# Neural-network predictions for possibly hypothetical materials (not calculations)

ML-r2SCAN+U and HSE06 run on Al2CdNiGe2O9 [P-3c1] finished: ion-clamped dielectric constant = 3.47
ML-r2SCAN+D3 run on amorphous Bi0.52Se0.48 (remark: a learned potential made the glass) finished: per-atom formation energy = -0.35 eV per atom
ML-r2SCAN+rVV10 run on amorphous As2Te41S57 (remark: a learned potential made the glass) finished: Young's modulus = 15.2 GPa
ML-r2SCAN+rVV10 with HSE06 band edges run on Si(100) on top of RbO(001) finished: hole barrier from Si into RbO = 0.42 eV
ML-r2SCAN+rVV10 run on Ru2Pd3Sb5 [P2_1/m], (011) surface plane finished: vacuum work function = 4.77 eV
ML-r2SCAN run on Ru3Ni2AuTe2 [P3m1], (01-11) surface plane finished: surface energy = 0.56 J m-2
ML-r2SCAN run on Ag3B6O10Br [F-43m], 300 K finished: isotopically pure κph = 1.63 W m⁻¹ K⁻¹
ML-r2SCAN run on La3In3Ga6Fe2Ir10 [P4/nmm] finished: plasma energy ħω_p = 2.36 eV